Surrogate-model predictions for known or invented materials (not first-principles results).

Q: What does ML-r2SCAN+rVV10 give for amorphous Zn59La27Cr8Hf6 oxynitride with 22% N (remark: a learned potential made the glass)?
A: The gravimetric density is 6.11 g/cm^3.